ML-DFT-HSE06 gives an In interstitial in orthorhombic NaInS [#62] (remark: further charges may be stable) a transition level above valence band (+1/0) of 0.69 eV.
ML-DFT-HSE06 predicts that the H interstitial in rhombohedral AuOF [#148] (remark: further charges may be stable) has a transition level above valence band (+1/0) of 1.92 eV.
ML-r²SCAN+rVV10 with HSE06 band edges gives a Ni-for-Ge substitution in gamma-Sr₂GeSe₄ (remark: further charges may be stable) a transition level above valence band (+1/0) of 0.61 eV.
ML-r²SCAN with HSE06 band edges predicts that a vacancy on the Si sublattice in tetragonal Mg₂GaSi₆P₅ [#139] (remark: further charges may be stable) has a transition level above valence band (+1/0) of 0.42 eV.
ML-DFT-HSE06 gives a Cl-for-O substitution in monoclinic In₂MoO₄(TeO₃)₂ [#14] (remark: further charges may be stable) a transition level above valence band (+1/0) of 2.86 eV.
ML-r²SCAN+rVV10 with HSE06 band edges gives B on Si's site in SiSe2 [P21/c] (remark: further charges may be stable) a transition level above valence band (+1/0) of 0.59 eV.
ML-DFT-HSE06 predicts that a vacancy on the Al sublattice in tetragonal BiAlO₄ [#109] (remark: further charges may be stable) has a transition level above valence band (+1/0) of 0.91 eV.
ML-DD-RSH-CAM predicts that an Al-for-Mg substitution in monoclinic Li₂MgSiSeS₃ [#8] (remark: further charges may be stable) has a transition level above valence band (+1/0) of 3.98 eV.
ML-DFT-HSE06 gives a vacancy on the N sublattice in monoclinic C₁₂H₁₆N₂ [#14] (remark: further charges may be stable) a transition level above valence band (+1/0) of 0.64 eV.
ML-DFT-HSE06 predicts that a vacancy on the H sublattice in monoclinic C₁₂H₉EuN₂O₈ [#9] (remark: further charges may be stable) has a transition level above valence band (+1/0) of 1.01 eV.
ML-r²SCAN+rVV10 with HSE06 band edges gives S on Cd's site in Cd4Te3S [Pmn21] (remark: further charges may be stable) a transition level above valence band (+1/0) of 0.24 eV.
ML-r²SCAN with HSE06 band edges predicts that interstitial O in KNa4NbO5 [P-1] (remark: further charges may be stable) has a transition level above valence band (+1/0) of 0.64 eV.
ML-r²SCAN with HSE06 band edges predicts that a N-for-O substitution in triclinic BaZnP₂O₇ [#2] (remark: further charges may be stable) has a transition level above valence band (+1/0) of 0.50 eV.
ML-r²SCAN with HSE06 band edges gives Al on Be's site in BeSnP2 [I-42d] (remark: further charges may be stable) a transition level above valence band (+1/0) of 1.60 eV.
ML-r²SCAN with HSE06 band edges predicts that a Li-for-Sr substitution in rhombohedral Sr₇Hf(BO₃)₆ [#148] (remark: further charges may be stable) has a transition level above valence band (+1/0) of 0.62 eV.
ML-DD-RSH-CAM gives Sc on Ca's site in Ca3Sc2N4 [C2/c] (remark: further charges may be stable) a transition level above valence band (+1/0) of 2.92 eV.